compound, symmetry, method, hydrostatic bulk modulus [GPa]
Ba₃TaGaP₂, Pmmn, ML-r2SCAN meta-GGA, 34
SrPbSe₂, Cm, ML-r2SCAN+rVV10, 45
Sc₆Ir₅Mg, Immm, ML-r2SCAN meta-GGA, 151
Re₂Al, I4/mmm, ML-r2SCAN meta-GGA, 275
Sc2AsP, P4/nmm, ML-r2SCAN meta-GGA, 96
Sr2GaGeN, P21/m, ML-r2SCAN+rVV10, 52
Zr₂NbIn₃, Cmmm, ML-r2SCAN meta-GGA, 109
YbScSn, P6₃cm, ML-r2SCAN meta-GGA, 54
LaMgGa₂, R3̄m, ML-r2SCAN meta-GGA, 60
As₅Ru₆Sb, Immm, ML-r2SCAN meta-GGA, 198
ZnCoIn₂, Cmcm, ML-r2SCAN meta-GGA, 80
Ni₄NS₃, Cmmm, ML-r2SCAN meta-GGA, 116